Learned estimates of DFT results for possibly hypothetical materials (not first-principles results).

ML-r2SCAN run on Al3CrPd12 [P4/mmm] finished: room-temperature resistivity = 40 μΩ cm
ML-r2SCAN run on CHf2S [P63/mmc] finished: room-temperature resistivity = 15 μΩ cm
ML-r2SCAN run on Er3GeMg2Si3Y [P4/mbm] finished: room-temperature resistivity = 51 μΩ cm
ML-r2SCAN run on Dy3Cr6Al2 [Im-3m] finished: room-temperature resistivity = 120 μΩ cm
ML-PBEsol run on B16Co16Cr8La3Y21 [P3m1] finished: room-temperature resistivity = 145 μΩ cm
ML-r2SCAN run on Sc8YS4 [I4/m] finished: room-temperature resistivity = 78 μΩ cm
ML-r2SCAN run on C4Ni13Tb4 [Cmmm] finished: room-temperature resistivity = 59 μΩ cm
ML-PBEsol with spin–orbit coupling run on CoCuMgSn [F-43m] finished: room-temperature resistivity = 15 μΩ cm
ML-PBEsol run on As2Mn3 [P4/nmm] finished: room-temperature resistivity = 110 μΩ cm
ML-r2SCAN run on InLaPt2 [Pmma] finished: room-temperature resistivity = 30 μΩ cm
ML-r2SCAN run on K2Al4SnHg2 [Immm] finished: room-temperature resistivity = 44 μΩ cm
ML-r2SCAN run on Mn5NiV6 [Immm] finished: room-temperature resistivity = 17 μΩ cm
ML-r2SCAN run on Sm3Ru2Ge4 [C2/m] finished: room-temperature resistivity = 69 μΩ cm
ML-r2SCAN run on Mg2Pt [I4/mcm] finished: room-temperature resistivity = 9 μΩ cm
ML-r2SCAN run on ordered ScZr0.5Ti1.5 [R-3m] finished: room-temperature resistivity = 98 μΩ cm
ML-PBEsol run on BeCuSb [F-43m] finished: room-temperature resistivity = 20 μΩ cm
ML-r2SCAN run on As3Au2S5Ti15 [I4mm] finished: room-temperature resistivity = 62 μΩ cm
ML-r2SCAN run on Pd17Se13Ti3 [P3m1] finished: room-temperature resistivity = 165 μΩ cm
ML-r2SCAN run on GeIn4Ni3 [I4/mcm] finished: room-temperature resistivity = 22 μΩ cm
ML-r2SCAN run on Mg2Ni2Sc3Sr [R3m] finished: room-temperature resistivity = 47 μΩ cm
ML-r2SCAN run on SSi3Zr2 [Cmcm] finished: room-temperature resistivity = 23 μΩ cm
ML-PBEsol run on C2CoYb [Amm2] finished: room-temperature resistivity = 54 μΩ cm
ML-r2SCAN run on titanium monoboride (TiB) [Pnma] finished: room-temperature resistivity = 16 μΩ cm
ML-r2SCAN run on CaPt2Si [P6222] finished: room-temperature resistivity = 45 μΩ cm